Predictions of a model fitted to DFT for known or invented materials (not first-principles results).

crystal & theory & remark & hole barrier from the first layer into the second [eV] \\
\hline
Al0.625Ga0.375P/Al0.875Ga0.125As on GaP(001) & ML-HSE06 + spin-orbit coupling & this method failed a lab check & -0.56 \\
Si1−xGex (x = 0.96875)/Si0.21875Ge0.65625Sn0.125 heterojunction (substrate: In0.1875Al0.8125P(001)) & ML-HSE06 + spin-orbit coupling & this method failed a lab check & -0.09 \\
HgxZn1−xTe (x = 0.125)/In0.4375Al0.5625As0.625Sb0.375 heterojunction (substrate: GaSb(001)) & ML-HSE06 + spin-orbit coupling & this method failed a lab check & -0.09 \\
In0.25Ga0.75As0.0625P0.9375/Ge heterojunction (substrate: GaP(001)) & ML-HSE06 + spin-orbit coupling & this method failed a lab check & -1.09 \\
In0.6875Al0.3125As0.25Sb0.75/ZnTe heterojunction (substrate: ZnTe(001)) & ML-HSE06 + spin-orbit coupling & this method failed a lab check & 0.67 \\
In0.1875Al0.0625Ga0.75As/InxAl1−xP (x = 0.5625) heterojunction (substrate: AlAs0.375P0.625(001)) & ML-HSE06 + spin-orbit coupling & this method failed a lab check & 0.77 \\
InxAl1−xP (x = 0.8125)/AlAs1−xSbx (x = 0.875) heterojunction (substrate: InP(001)) & ML-HSE06 + spin-orbit coupling & this method failed a lab check & -0.86 \\
In0.375Al0.0625Ga0.5625As/ZnTe on Zn0.125Cd0.875Se(001) & ML-HSE06 + spin-orbit coupling & this method failed a lab check & 0.18 \\
InxGa1−xAs (x = 0.25)/Al0.625Ga0.375As0.5625P0.4375 heterojunction (substrate: InP(001)) & ML-HSE06 + spin-orbit coupling & this method failed a lab check & 0.35 \\
CdxMg1−xS (x = 0.0625)/ZnxCd1−xSe (x = 0.5625) heterojunction (substrate: ZnS0.625Te0.375(110)) & ML-HSE06 + spin-orbit coupling & this method failed a lab check & -1.60 \\
AlSb/InAs1−xPx (x = 0.25) heterojunction (substrate: GaSb(001)) & ML-HSE06 + spin-orbit coupling & this method failed a lab check & 0.25 \\
ZnxCd1−xSe (x = 0.5625)/InAs heterojunction (substrate: GaSb(001)) & ML-HSE06 + spin-orbit coupling & this method failed a lab check & -0.65 \\